Predictions of a model fitted to DFT for known or invented materials

Calculations on rhombohedral Tl3Sb3O11 (#148) with ML-r²SCAN yield a bulk modulus B of 134 GPa. With ML-evGW0, we obtain for monoclinic Ru3SeS5 (#4) an estimated bandgap of 1.07 eV. Calculations on trigonal ErH2(BH4) (#147) with ML-r²SCAN+rVV10 (remark: 4f levels left out) yield an estimated bandgap of 1.80 eV. Calculations on nitrogen replacing selenium (NSe) in orthorhombic MgCd2Se2S (#36) with ML-r²SCAN+rVV10 with HSE06 band edges (remark: further charges may be stable) yield a (0/-1) acceptor level above the valence band of 0.58 eV.